Predictions of a model fitted to DFT for possibly hypothetical materials (not first-principles results):

Compound & Space group & Theory & Valence spin splitting [meV] \\
\hline
cadmium thiogallate & #227 & ML-r2SCAN + SOC & 0.00 \\